Machine-learning estimates for real and hypothetical materials (not simulated directly):

At the ML-r²SCAN+rVV10 level, the (103) surface of NaZn2InTe4 (I-42m) shows an ionization energy of 5.31 eV. At the ML-DFT (r2SCAN) level, MgYb2PtS5 (P-4b2) (remark: without LO-TO splitting) shows a top zone-centre optical mode of 396 cm⁻¹. According to ML-DFT (r2SCAN), a-HfO<sub>1.5</sub>N<sub>0.33</sub> (remark: a learned potential made the glass) has a static dielectric constant of 21.6. At the ML-DFT (r2SCAN) level, the monoclinic Sr<sub>3</sub>Al<sub>6</sub>In<sub>2</sub>Si<sub>8</sub> (011) surface (#7) shows an electron work function of 3.65 eV. At the ML-DFT (r2SCAN) level, Pb<sub>3</sub>Ir in contact with a-Al<sub>2</sub>O<sub>3</sub> (remark: a learned potential made the glass; this method failed a lab check) shows an effective gate work function φ<sub>m</sub>,eff of 4.06 eV. At the ML-DFT (r2SCAN) level, a-SiO<sub>2</sub>–PbO–HfO<sub>2</sub> (40 mol% SiO<sub>2</sub>, 32 mol% PbO, 28 mol% HfO<sub>2</sub>) (remark: a learned potential made the glass) shows a static dielectric constant of 12.7. At the ML-r²SCAN with HSE06 band edges level, the La<sub>5</sub>Si<sub>3</sub>–AlGaN<sub>2</sub>(000-1) interface (remark: this method failed a lab check) shows a Φ<sub>Bn</sub> of 2.10 eV. At the ML-r²SCAN+rVV10 level, rhombohedral Lu<sub>2</sub>GeTe (#166) shows an E<sub>f</sub> of -1.30 eV atom⁻¹. According to ML-r²SCAN, quasi-harmonic to first order, orthorhombic Y<sub>2</sub>Cu<sub>2</sub>Si<sub>3</sub> (#63) has a mean linear thermal expansion coefficient at room temperature from r2SCAN of 11.6 10⁻⁶/K. At the ML-r²SCAN+rVV10 level, hexagonal VMoTe<sub>4</sub> (#187) shows an E<sub>f</sub> of -0.35 eV atom⁻¹. According to an ML model of a dielectric-dependent hybrid + spin-orbit coupling, the Sr<sub>0.5</sub>Ca<sub>0.5</sub>Hf<sub>0.25</sub>Sn<sub>0.75</sub>O<sub>3</sub>/AgTaO<sub>3</sub> heterojunction, (001) orientation, at the in-plane lattice constant of KTaO<sub>3</sub> (remark: this method failed a lab check) has a CBM of AgTaO<sub>3</sub> relative to Sr<sub>0.5</sub>Ca<sub>0.5</sub>Hf<sub>0.25</sub>Sn<sub>0.75</sub>O<sub>3</sub> of -1.06 eV. At the ML-hybrid DFT (HSE06) level, Sn2TeSe4SO4 (P-1) shows a predicted bandgap energy of 1.58 eV. According to ML-r²SCAN+rVV10, rhombohedral ZnAl<sub>4</sub>As<sub>4</sub>Se (#160) has a modulus of rigidity of 41.5 GPa. At the ML model of a dielectric-dependent hybrid + spin-orbit coupling level, the β-(In<sub>x</sub>Ga<sub>1−x</sub>)<sub>2</sub>O<sub>3</sub> (x = 0.125)/β-(Al<sub>x</sub>In<sub>1−x</sub>)<sub>2</sub>O<sub>3</sub> (x = 0.75) heterojunction, (010) orientation, at the in-plane lattice constant of β-Al<sub>0.5</sub>Ga<sub>1.5</sub>O<sub>3</sub> (remark: this method failed a lab check) shows a VBM of β-In<sub>0.25</sub>Ga<sub>1.75</sub>O<sub>3</sub> relative to β-Al<sub>1.5</sub>In<sub>0.5</sub>O<sub>3</sub> of 0.21 eV. According to ML-r²SCAN+rVV10 with HSE06 band edges, the P<sub>Te</sub> defect in triclinic Cd<sub>4</sub>BeTe<sub>5</sub> (#2) (in the growth that favours it most) (remark: further charges may be stable) has a midgap formation energy of 0.43 eV. At the ML-hybrid DFT (HSE06) level, tetragonal AlTaSe<sub>4</sub> (#112) shows an electronic contribution to the dielectric constant of 6.23. According to ML-DFT (r2SCAN), a dilute Ni solute in La (Fm-3m) has an E<sub>sol</sub> relative to the pure solute element of 0.33 eV. At the ML-r²SCAN+rVV10 level, RuB<sub>2</sub>(001) grown on Ni<sub>3</sub>S<sub>2</sub>(10-11) (remark: this method failed a lab check) shows an ideal work of separation of 2.48 J/m². According to ML-DFT (r2SCAN), Sn and Ti on each other's sites in Ti5FeSn3 (P63/mcm) (charge: 0) has a close anti-site pair energy of 2.00 eV. At the ML-r²SCAN+rVV10 with HSE06 band edges level, ZrB<sub>2</sub>(10-11) on top of BeSiN<sub>2</sub>(010) (remark: this method failed a lab check) shows a Φ<sub>Bn</sub> of 3.15 eV. According to ML-r²SCAN+rVV10 with HSE06 band edges, P4mm PbTiO3(100) on P-3m1 BaMg2Sb2(0001), fit 2 has a VBM of PbTiO<sub>3</sub> relative to BaMg<sub>2</sub>Sb<sub>2</sub> of -2.47 eV. According to ML-DFT (r2SCAN), the MoN–InGaAs<sub>2</sub>(001) interface has an interface energy per unit area of -2.17 J/m². According to ML-r²SCAN+rVV10 with HSE06 band edges, 1L phosphorene in contact with Zr(0001) (remark: this method failed a lab check) has a Φ<sub>Bn</sub> of 0.80 eV. According to ML-r²SCAN+rVV10, ZrSe<sub>2</sub>(0001) grown on Sc<sub>2</sub>Si<sub>2</sub>O<sub>7</sub>(110) (remark: this method failed a lab check) has an ideal work of separation of 0.30 J/m².